non-crystalline La-Si-Zr-Sc-O (cation ratio La:Si:Zr:Sc = 31:26:24:19) / ML-r2SCAN meta-GGA (remark: a learned potential made the glass) / static dielectric constant: 18
non-crystalline Hf-Zr-Nb-O (cation ratio Hf:Zr:Nb = 39:35:26) / ML-r2SCAN meta-GGA (remark: a learned potential made the glass) / static dielectric constant: 22
non-crystalline Zr-Pb-O (cation ratio Zr:Pb = 78:22) / ML-r2SCAN meta-GGA (remark: a learned potential made the glass) / static dielectric constant: 24
non-crystalline Te-Ga-Na (29 at.% Ga and 6 at.% Na, balance Te) / ML-r2SCAN meta-GGA (remark: a learned potential made the glass) / static dielectric constant: 20
amorphous Si81Al13Sr6 oxide / ML-r2SCAN meta-GGA (remark: a learned potential made the glass) / static dielectric constant: 4.7
amorphous Al58Mg28B14 oxide / ML-r2SCAN meta-GGA (remark: a learned potential made the glass) / static dielectric constant: 8
non-crystalline Si-B-Ba-O (cation ratio Si:B:Ba = 53:41:6) / ML-r2SCAN meta-GGA (remark: a learned potential made the glass) / static dielectric constant: 4.4
amorphous Sn34H14N52 at 2.066 g/cm³ / ML-r2SCAN meta-GGA (remark: a learned potential made the glass) / static dielectric constant: 15
amorphous C66Si34 at 2.236 g/cm³ / ML-r2SCAN meta-GGA (remark: a learned potential made the glass) / static dielectric constant: 13
non-crystalline Zn-Al-In-O (cation ratio Zn:Al:In = 72:22:6) / ML-r2SCAN meta-GGA (remark: a learned potential made the glass) / static dielectric constant: 11
amorphous Ge13Sb8Se79 / ML-r2SCAN meta-GGA (remark: a learned potential made the glass) / static dielectric constant: 10
non-crystalline Bi-Zr-O (cation ratio Bi:Zr = 58:42) / ML-r2SCAN meta-GGA (remark: a learned potential made the glass) / static dielectric constant: 25
non-crystalline Ta-Ge-Sc-O (cation ratio Ta:Ge:Sc = 59:32:9) / ML-r2SCAN meta-GGA (remark: a learned potential made the glass) / static dielectric constant: 14
amorphous Si69Y31 oxynitride with 65% N / ML-r2SCAN meta-GGA (remark: a learned potential made the glass) / static dielectric constant: 12
non-crystalline H-Zn-N (23 at.% Zn and 15 at.% N, balance H, ρ = 1.859 g/cm³) / ML-r2SCAN meta-GGA (remark: a learned potential made the glass) / static dielectric constant: 8
non-crystalline Si₁₇.₈Hf₁₂.₅Ba₇.₆O₄₉.₇N₁₂.₄ / ML-r2SCAN meta-GGA (remark: a learned potential made the glass) / static dielectric constant: 11